Approximate values: calculated results with some random noise added.

Within approximate r²SCAN, the segregation energy (from the interior of Si) for the O interstitial at the interface between Si0.75Ge0.25 and the Si(001) substrate (1.69×10¹⁴ cm⁻²) (remark: the alloy is an ordered stand-in; a nearly equal site gives another shift) comes to 0.03 eV.
Result for boron substituted for germanium or silicon at the interface of Si0.5Ge0.5 grown on Si(110) (0.6×10¹⁴ cm⁻²) (remark: the alloy is an ordered stand-in), approximate r²SCAN level, segregation energy (from the interior of Si): about -0.2 eV.
The approximate r²SCAN result for the segregation energy (from the interior of Si) of Se substituting for Ge or Si at the Ge/Si(111) heterointerface (1.95×10¹⁴ cm⁻²) is about 0.10 eV.
Checked the approximate HSE segregation energy (from the interior of GaAs) for Ga- or In-site Mn at the In0.25Ga0.75As-on-GaAs(001) interface (1.56×10¹⁴ cm⁻²) and got -0.2 eV.
